Estimates for ideal, clean interfaces

Compound  Method  Remark  Result
La(111) on CeO2(111) (fluorite structure)  surrogate r2SCAN+rVV10  this method failed a lab check: a work of adhesion's change between two substrates  ideal work of separation (W_sep) 2.5 J m⁻²
trigonal Ti6O(10-10) with a cubic V3Sb(100) overlayer  surrogate r2SCAN+rVV10  -  separation work 4.3 J m⁻²
I4/mmm VNi3(112) on P6/mmm YCu5(11-21)  surrogate r2SCAN+rVV10  -  separation work 3.9 J m⁻²
cubic ThN(111) with a tetragonal CuAl2(110) overlayer  surrogate r2SCAN+rVV10  -  separation work 2.9 J m⁻²